Output of a DFT surrogate for real and hypothetical materials (not first-principles results).

Calculations on the (10-2) face of monoclinic BiAlMoO5 [P21/c] (from the bulk band edges) with ML-DFT-r2SCAN yield an ionization potential of 5.3 eV.

Calculations on the (100) surface of SrZr2O5 [Cmcm] (from the bulk band edges) with ML-DFT-HSE06 yield an ionization potential of 6.2 eV.

Calculations on the (11-20) face of trigonal Th2PON [P3m1] (from the bulk band edges) with ML-DFT-r2SCAN yield an ionization potential of 3.7 eV.

With ML-DFT-r2SCAN, we obtain for the (10-11) face of rhombohedral SnGeF6 [R-3] (from the bulk band edges) an ionization potential of 7.5 eV.

With ML-DFT-HSE06, we obtain for the (010) face of triclinic Ti3V2Cr3GeO18 [P-1] (from the bulk band edges) an ionization potential of 7.5 eV.

Calculations on the (101) face of orthorhombic In2GeS4 [Pnma] (from the bulk band edges) with ML-DFT-HSE06 yield an ionization potential of 5.8 eV.

Calculations on the (11-20) face of rhombohedral ZnCdO2 [R-3m] (from the bulk band edges) with ML-DFT-HSE06 yield an ionization potential of 5.8 eV.

Calculations on the (111) surface of YAu2O4I [P4/mmm] (from the bulk band edges) with ML-DFT-HSE06 yield an ionization potential of 6.4 eV.

With ML-DFT-HSE06, we obtain for the (211) face of tetragonal AlCH [P4/nmm] (from the bulk band edges) an ionization potential of 5.5 eV.

With ML-DFT-HSE06, we obtain for the (10-10) surface of CaY4Si3O13 [P63] (from the bulk band edges) an ionization potential of 7.9 eV.

Calculations on the (001) face of monoclinic SbSiO3 [P21] (from the bulk band edges) with ML-r²SCAN+U yield an ionization potential of 5.3 eV.

Calculations on the (10-14) face of rhombohedral YBO3 [R-3c] (from the bulk band edges) with ML-DFT-HSE06 yield an ionization potential of 7.7 eV.

With ML-DFT-HSE06, we obtain for the (100) face of tetragonal Ga2AlP3 [I-4m2] (from the bulk band edges) an ionization potential of 5.9 eV.

Calculations on the (001) surface of Mg2TbCl7 [P21/c] (from the bulk band edges) with ML-DFT-HSE06 (remark: 4f levels left out) yield an ionization potential of 9.0 eV.

Calculations on the (001) surface of Cu2WTe4 [P-42c] (from the bulk band edges) with ML-DFT-HSE06 yield an ionization potential of 5.0 eV.

With ML-r²SCAN+rVV10, we obtain for the (10-17) surface of Cd4MgSe5 [R-3m] (from the bulk band edges) an ionization potential of 5.6 eV.

With ML-DFT-HSE06, we obtain for the (411) surface of PtTiCl6 [I4122] (from the bulk band edges) an ionization potential of 7.8 eV.

Calculations on the (110) face of cubic TiSiO4 [F-43m] (from the bulk band edges) with ML-DFT-r2SCAN yield an ionization potential of 9.2 eV.

With ML-DFT-HSE06, we obtain for the (100) surface of Sr23O22(O2)2 [P4mm] (from the bulk band edges) an ionization potential of 4.0 eV.

Calculations on the (11-20) face of rhombohedral BaPdO3 [R3c] (from the bulk band edges) with ML-DFT-HSE06 yield an ionization potential of 7.1 eV.

With ML-r²SCAN+rVV10, we obtain for the (001) face of orthorhombic BaAgScS3 [Pnma] (from the bulk band edges) an ionization potential of 4.2 eV.

With ML-DFT-HSE06, we obtain for the (001) face of monoclinic SrGe(AsO4)2 [C2/m] (from the bulk band edges) an ionization potential of 5.7 eV.

Calculations on the (10-1) surface of Sr2GaNbO6 [P21/c] (from the bulk band edges) with ML-DFT-r2SCAN yield an ionization potential of 6.8 eV.

Calculations on the (015) face of orthorhombic RaSb2O6 [Pnma] (from the bulk band edges) with ML-DFT-r2SCAN yield an ionization potential of 6.8 eV.